| compound | symmetry | method | result |
|---|---|---|---|
| rhombohedral ordered InS0.5Se0.5 | R3m, No. 160 | ML-HSEsol | high-frequency dielectric constant 6.70 |
| cubic Na6ZnCl8 | Fm-3m, No. 225 | ML-r2SCANh | high-frequency dielectric constant 2.43 |
| rhombohedral LaInO3 | R-3c, No. 167 | ML-hybrid DFT (HSE06) | high-frequency dielectric constant 4.23 |
| trigonal SbSiTe3 | P-31m, No. 162 | ML-r2SCAN and r2SCAN+rVV10 | high-frequency dielectric constant 15.6 |
| tetragonal BaCaSbF | P4/nmm, No. 129 | ML-PBEsol+U | high-frequency dielectric constant 6.57 |
| rhombohedral Ba2PbCeO6 | R-3, No. 148 | ML-r2SCAN and r2SCAN+rVV10 | high-frequency dielectric constant 5.01 |
| monoclinic BeHgSi2Sb4 | P21/c, No. 14 | ML-r2SCANh | high-frequency dielectric constant 14.5 |
| cubic Rb6Si2Ni3F20 | Pm-3n, No. 223 | ML-hybrid DFT (HSE06) | high-frequency dielectric constant 2.08 |
| rhombohedral MgInGaO4 | R3m, No. 160 | ML-r2SCANh | high-frequency dielectric constant 3.50 |
| Cr6HgAs4O20 | Pbam | ML-r2SCAN+U and HSE06 | high-frequency dielectric constant 4.00 |
| monoclinic ordered Sr2Sn2.5Ge0.5O8 | Cm, No. 8 | ML-DFT (r2SCAN) | r2SCAN electronic dielectric constant 3.45 |
| KBi3O4Br2 | Amm2 | ML-r2SCANh | high-frequency dielectric constant 4.65 |
| tetragonal Ca7Mg9CdSn14O45 | I4mm, No. 107 | ML-hybrid DFT (HSE06) | high-frequency dielectric constant 3.43 |
| monoclinic Mg3PBr3 | Pm, No. 6 | ML-HSEsol | high-frequency dielectric constant 3.73 |
| monoclinic Sr2GaNbO6 | C2/m, No. 12 | ML-hybrid DFT (HSE06) | high-frequency dielectric constant 4.19 |
| monoclinic InSbO3 | C2, No. 5 | ML-DFT (r2SCAN) | r2SCAN electronic dielectric constant 4.34 |
| orthorhombic MnGaGeO5 | Pnnm, No. 58 | ML-HSE06, on the structure from r2SCAN+U | high-frequency dielectric constant 3.47 |
| Cd2ZrTiO6 | I-4 | ML-r2SCANh | high-frequency dielectric constant 4.88 |
| Bi2Sc4O9 | P-3c1 | ML-DFT (r2SCAN) | high-frequency dielectric constant 5.10 |
| monoclinic Y2VHO5 | P21/c, No. 14 | ML-DFT (r2SCAN) | r2SCAN electronic dielectric constant 4.40 |
| monoclinic SrY2Si2S8 | Cc, No. 9 | ML-r2SCAN and r2SCAN+rVV10 | high-frequency dielectric constant 5.05 |
| Nb2Ir2InSb | I-42d | ML-DFT (r2SCAN) | high-frequency dielectric constant 20.5 |
| orthorhombic SrYCuSe3 | Cmcm, No. 63 | ML-DFT (r2SCAN) | high-frequency dielectric constant 6.70 |
| Cs2Ce2CdS6 | C2/m | ML-r2SCAN and r2SCAN+rVV10 | high-frequency dielectric constant 5.34 |
| orthorhombic ordered MnTe0.25S0.75 | Pmm2, No. 25 | ML-DFT (r2SCAN) | r2SCAN electronic dielectric constant 6.71 |
| monoclinic TlInS2 | P21/c, No. 14 | ML-DFT (r2SCAN) | r2SCAN electronic dielectric constant 7.11 |
| orthorhombic BiPO4 | Pnma, No. 62 | ML-DFT (r2SCAN) | r2SCAN electronic dielectric constant 3.96 |
| rhombohedral LuB3O6 | R3c, No. 161 | ML-r2SCAN and HSE06 | high-frequency dielectric constant 2.60 |
| orthorhombic KTiTaO5 | Pnma, No. 62 | ML-HSE06, on the structure from r2SCAN | HSE06 electronic dielectric constant 3.65 |
| monoclinic Cs2Sr3CdMo2O11 | Cm, No. 8 | ML-hybrid DFT (HSE06) | high-frequency dielectric constant 3.59 |
| tetragonal Ba2Cu2SeSF2 | P4mm, No. 99 | ML-DFT (r2SCAN) | high-frequency dielectric constant 5.23 |
| tetragonal NaGaBr3 | I-4, No. 82 | ML-r2SCAN and r2SCAN+rVV10 | high-frequency dielectric constant 3.24 |